# A fitted model's guesses for possibly hypothetical materials (not calculations)

When La$_{2}$FeIr$_{4}$Sn$_{3}$ (P$\bar{4}$m2) is calculated with ML-r2SCAN meta-GGA, the interband ε$_{2}$ at 5 eV is 8.0.
We ran ML-r2SCAN meta-GGA on WCoPdS$_{4}$ (Imma) and found that its interband ε$_{2}$ at 5 eV is 6.3.
We ran ML-r2SCAN meta-GGA on CaPd$_{6}$Al$_{12}$ (R$\bar{3}$m) and found that its interband ε$_{2}$ at 5 eV is 5.9.
We ran ML-r2SCAN meta-GGA on La$_{2}$Rh$_{2}$Sn (Immm) and found that its interband ε$_{2}$ at 5 eV is 8.4.
When HfIrPtSn (F$\bar{4}$3m) is calculated with ML-r2SCAN meta-GGA, the interband ε$_{2}$ at 5 eV is 14.
When Ba2Ca2Al6FeNi (Fmmm) is calculated with ML-r2SCAN meta-GGA, the interband ε$_{2}$ at 5 eV is 4.9.
When Zr$_{3}$Co$_{2}$AgPd$_{12}$Pt$_{6}$ (P4/nmm) is calculated with ML-r2SCAN meta-GGA, the interband ε$_{2}$ at 5 eV is 7.2.
When Sc$_{2}$Si$_{3}$ (Cmcm) is calculated with ML-r2SCAN meta-GGA, the interband ε$_{2}$ at 5 eV is 11.